Rough figures, taken from calculations and perturbed at random

compound	symmetry	system	theory	remark	result
rhombohedral LiTaO₃	#161	Mnᵢ diffusion, 3+ charge state, unpaired electrons: 4	approximate HSE	-	migration barrier within the (0 0 1) plane 1.37 eV
zinc-blende ZnTe	#216	vacancy-assisted diffusion of substitutional Ca on Zn sites, 2- charge state	approximate HSE	-	migration barrier in all three dimensions 1.79 eV
molybdenite (MoS₂)	#194	F-for-S substitution neighboring a F-for-S substitution (F_S–F_S)	approximate HSE	-	E_bind (F_S⁻¹ + F_S⁰ -> (F_S-F_S)⁻¹, isolated defects minus complex) 0.1 eV
2H-WS₂	#194	Cl-for-S substitution neighboring a Re-for-W substitution (Cl_S–Re_W)	approximate HSE	the donor level of Re_W is probably too deep	E_bind (n-type limit, E_F = E_c, isolated defects minus complex) 0.94 eV
HfO2	Pca21	Mg on Hf's site next to Sr on Hf's site	approximate HSE	the host may rearrange around Mg_Hf–Sr_Hf(0); the host may rearrange around Mg_Hf(0)	E_bind (Mg_Hf⁰ + Sr_Hf⁰ -> (Mg_Hf-Sr_Hf)⁰, isolated defects minus complex) 2.11 eV
monoclinic ZrO₂	#14	interstitial H atom neighboring an interstitial H atom (Hᵢ–Hᵢ)	approximate HSE	-	E_bind (Hᵢ⁺¹ + Hᵢ⁺¹ -> (Hᵢ-Hᵢ)⁺², isolated defects minus complex) -0.18 eV
beta-Ga₂O₃	-	Li-for-Ga substitution neighboring a N-for-O substitution (Li_Ga–N_O)	approximate HSE	-	charge-state transition level (+1/+2) referenced to the VBM 1.59 eV
quartz (SiO₂)	#154	F-for-O substitution neighboring a Si vacancy (F_O–V_Si)	approximate HSE	F_O–v_Si(-3) may not be converged	charge-state transition level (-3/-2) referenced to the VBM 5.62 eV
ordered Hf₀.₅Zr₀.₅O₂	#7	F-for-O substitution neighboring an O vacancy (F_O–V_O), long-range-ordered alloy	approximate HSE	-	charge-state transition level (+2/+3) referenced to the VBM 3.87 eV
α-SnO	#129	N-for-O substitution neighboring a N-for-O substitution (N_O–N_O)	approximate HSE	-	E_bind (E_F = E_v + E_g/2, isolated defects minus complex) -0.06 eV
alpha-Al₂O₃	#167	C-for-Al substitution (C_Al)	approximate HSE	-	charge-state transition level (+2/+3) under the CBM 7.39 eV
zinc-blende ZnS	-	S vacancy neighboring an interstitial H atom (V_S–Hᵢ)	approximate HSE	-	E_bind (V_S⁺² + Hᵢ⁺¹ -> (V_S-Hᵢ)⁺³, isolated defects minus complex) -0.46 eV
zinc-blende SiGe	F-43m	As on Si's site next to a vacancy of Si, an ordered alloy	approximate HSE	As_Si–v_Si(0) can rearrange into a lower defect	E_bind (neutral pair from neutral constituents, isolated defects minus complex) 1.27 eV
diamond cubic Si	#227	substitutional S neighboring an interstitial Cl atom (S_Si–Clᵢ)	approximate HSE	-	E_bind (S_Si⁰ + Clᵢ⁺¹ -> (S_Si-Clᵢ)⁺¹, isolated defects minus complex) 2.19 eV
4H-SiC	#186	C self-interstitial neighboring the C self-interstitial (Cᵢ–Cᵢ)	approximate HSE	-	E_bind (Cᵢ⁺¹ + Cᵢ⁺¹ -> (Cᵢ-Cᵢ)⁺², isolated defects minus complex) 3.54 eV
wurtzite GaN	P63mc	C on Ga's site next to a vacancy of N	approximate HSE	C_Ga–v_N can rearrange into a lower defect	E_bind (neutral pair from neutral constituents, isolated defects minus complex) 1.53 eV
h-BN	#194	B-on-N antisite defect neighboring a N-on-B antisite defect (B_N–N_B)	approximate HSE	-	E_bind (neutral pair from neutral constituents, isolated defects minus complex) 6.9 eV
MgO	#225	Al-for-Mg substitution neighboring a N-for-O substitution (Al_Mg–N_O)	approximate HSE	Al_Mg–N_O(+4) may not be converged	E_bind (Al_Mg⁺¹ + N_O⁺³ -> (Al_Mg-N_O)⁺⁴, isolated defects minus complex) -0.83 eV
α-quartz GeO2	P3121	N on O's site next to Y on Ge's site	approximate HSE	N_O–Y_Ge can rearrange into a lower defect; the host may rearrange around N_O–Y_Ge(+1); Y_Ge can rearrange into a lower defect	E_bind (E_F = E_v + E_g/2, isolated defects minus complex) 0.29 eV
C	#227	substitutional As neighboring an interstitial H atom (As_C–Hᵢ)	approximate HSE	As_C–H_i(+2) is lower with its parts further apart	E_bind (As_C⁺¹ + Hᵢ⁺¹ -> (As_C-Hᵢ)⁺², isolated defects minus complex) -1.45 eV
zinc-blende GaAs	-	Be-for-Ga substitution neighboring a Ga vacancy (Be_Ga–V_Ga)	approximate HSE	Be_Ga–v_Ga(0) can rearrange into a lower defect; the host may rearrange around Be_Ga–v_Ga(0); Be_Ga–v_Ga can rearrange into a lower defect; v_Ga can rearrange into a lower defect	E_bind (neutral pair from neutral constituents, isolated defects minus complex) 0.29 eV
InGaZnO₄	#10	Li-for-Zn substitution neighboring a Ga vacancy (Li_Zn–V_Ga), long-range-ordered alloy	approximate HSE	Li_Zn–v_Ga(-3) can rearrange into a lower defect; Li_Zn–v_Ga can rearrange into a lower defect; v_Ga(-2) can rearrange into a lower defect; v_Ga can rearrange into a lower defect	E_bind (Li_Zn⁻¹ + V_Ga⁻² -> (Li_Zn-V_Ga)⁻³, isolated defects minus complex) -0.37 eV
anatase (TiO₂)	-	N-for-O substitution (N_O)	approximate HSE	the host may rearrange around N_O(+7); N_O(+7) may not be converged	charge-state transition level (+5/+7) referenced to the VBM 1.88 eV